Neural-network predictions (not calculations):

| formula | symmetry | method | static dielectric constant κ |
|---|---|---|---|
| K2ZrO3 | Cmc21 | ML-r²SCAN0 | 7.8 |
| pyrochlore Yb2Ge2O7 | - | ML-r²SCAN and HSE06 | 15.1 |
| Cu2CaTa2O8 | C2/c | ML-r²SCAN+U and HSE06 | 16.7 |
| MgSnWO6 | P42nm | ML-r2SCAN meta-GGA | 20.0 |
| half-Heusler NdNiBi | - | ML-r²SCAN and r²SCAN+rVV10 | 22.6 |
| Cu2PbO3 | C2/c | ML-r2SCAN meta-GGA | 17.2 |
| Sr2InO2(BO3) | Imma | ML-r2SCAN meta-GGA | 13.2 |
| C16H17NO | P21 | ML-r²SCAN and r²SCAN+rVV10 | 3.65 |
| Zn(PF6)F | P-1 | ML-r2SCAN meta-GGA | 5.09 |
| C10H8Cl2O3 | Cc | ML-r2SCAN meta-GGA | 3.96 |
| BaTb2O4 | P-1 | ML-DFT (PBEsol) | 19.1 |
| La2HfNbO7F | P-1 | ML-HSE06 hybrid DFT | 19.5 |
| MgTa3TePbO12 | Cm | ML-HSE06 hybrid DFT | 44.3 |
| Pb(O2)5 | P4/mcc | ML-DFT (PBEsol) | 11.7 |
| LaCoTeSe6 | P-31c | ML-r²SCAN+U | 22.9 |
| Na4Sc3InS8 | R-3m | ML-r²SCAN and HSE06 | 15.8 |